compound	symmetry	system	method	remark	result
ZrBeB(111̄) surface	Cm, No. 8	-	ML-r2SCAN	-	surface energy 2.63 J/m²
BaZnSnTe₄	Fdd2, No. 43	Sn-on-Zn antisite	ML-r2SCAN+rVV10 with HSE06 band edges	further charges may be stable	transition level above valence band (+1/0) 0.68 eV
ordered Cs₀.₅Rb₀.₅SnP	P2₁/m, No. 11	-	ML-r2SCAN+rVV10	-	mean lattice thermal conductivity with one isotope of each element at 300 K by the Boltzmann equation in r2SCAN 0.85 W/(m K)
RbIrPoO₆	P2₁2₁2₁, No. 19	-	ML-r2SCAN	-	mean electron effective mass 3.7 electron masses
Ba₂ScUS₆	P2₁/c, No. 14	-	ML-r2SCAN+rVV10	-	bulk modulus 65 GPa
Ti3Be4Cu5AgB6	R-3m	-	ML-r2SCAN	-	formation energy -0.38 eV per atom
K₅AcTl₂Sn₂O₉	C2/m, No. 12	-	ML-r2SCAN	-	shear modulus 26.8 GPa
In₂WN₂	Imm2, No. 44	-	ML-PBEsol	-	formation energy -0.21 eV per atom
La₂Mg₂Co	P4/mmm, No. 123	-	ML-HSE06	-	predicted band gap 0.00 eV
MgAl₄SiP₆	I2₁2₁2₁, No. 24	-	ML-r2SCAN	-	electronic permittivity 7.56
Fe4CoB3	Cmcm	-	ML-r2SCAN	-	formation energy -0.23 eV per atom
Dy₂Al₄O₉	P3̄c1, No. 165	-	ML-r2SCAN	-	electronic permittivity by r2SCAN 3.60
In₀.₇₅Al₀.₂₅P₀.₇₅Sb₀.₂₅/HgₓCd₁₋ₓS (x = 0.0625) heterojunction grown on InAs₀.₅₆₂₅Sb₀.₄₃₇₅(001)	-	-	ML-HSE06 + spin-orbit coupling	this method failed a lab check	hole barrier from the first layer into the second 1.01 eV
NbTi₂AlC	P4/mmm, No. 123	-	ML-r2SCAN	-	bulk modulus 174 GPa
MoCo₃Al₂	P4/mmm, No. 123	-	ML-r2SCAN	-	resistivity at 300 K 10.9 μΩ cm
CaPt₂Ga₂(110) surface	P2₁/c, No. 14	-	ML-r2SCAN	-	adsorption energy of H by r2SCAN -0.37 eV
La₂Mg₂In₃	Cmcm, No. 63	-	ML-r2SCAN	-	formation energy -0.53 eV per atom
BeV3GaAgTe9	P-1	-	ML-HSE06	-	predicted band gap 0.10 eV
BaO-terminated BaTiO₃(001) with a Ta(110) overlayer	-	-	ML-r2SCAN+rVV10 with HSE06 band edges	-	electron barrier -0.15 eV
orthorhombic ZnTa₂O₆	-	substitutional N on the O site	ML-r2SCAN with HSE06 band edges	further charges may be stable	transition level above valence band (0/-1) 1.72 eV
Mn₂P₂O₇	C2/c, No. 15	-	ML-r2SCAN	-	bulk modulus 110 GPa
Ta2MoGa6	P6/mmm	-	ML-r2SCAN	-	predicted band gap 0.00 eV
Ca₃MgO₄(201) surface	Cmmm, No. 65	-	ML-r2SCAN	-	ionization potential 4.32 eV
AlOCl	Pca2₁, No. 29	neutral O vacancy defect, O-rich	ML-r2SCAN	-	formation energy 6.41 eV
amorphous Ni70La30 oxide	-	-	ML-r2SCAN+rVV10	a learned potential made the glass	formation energy -2.23 eV/atom
WGe₂/Si(100) Schottky junction, with Sc segregation	-	-	ML-r2SCAN	-	interface energy 0.74 J/m²
Sn in Cu at 400 K	-	-	ML-r2SCAN	-	free energy of segregation to grain boundaries -0.63 eV
KSbO₃/KₓAg₁₋ₓSbO₃ (x = 0.5) heterojunction grown on PrScO₃(001)	-	-	an ML model of a dielectric-dependent hybrid + spin-orbit coupling	this method failed a lab check	hole barrier from the first layer into the second -0.67 eV
Mg-In-Ti-O glass (cation ratio Mg:In:Ti = 43:30:27)	-	-	ML-r2SCAN	a learned potential made the glass	static dielectric constant 16.7
Fe2CoNi6As12	C2/m	-	ML-r2SCAN	-	bulk modulus 128 GPa
amorphous Ta96Nb4 oxide	-	-	ML-r2SCAN with HSE06's shift	a learned potential made the glass; this method failed a lab check	predicted Tauc gap 4.60 eV
cubic Li₂S(110)/cubic TiN(100)	-	-	ML-r2SCAN+rVV10	this method failed a lab check	work of separation 0.70 J/m²